compound; symmetry; method; result
InRuCa2Se; P4/mmm, #123; ML-r2SCAN; formation energy per atom -0.81 eV atom⁻¹
ordered Mg3.5Cd0.5Sb2O9; C2, #5; ML-r2SCAN; mean κ_lat at room temperature with no phonon–isotope scattering (r2SCAN phonon BTE) 7.9 W m⁻¹ K⁻¹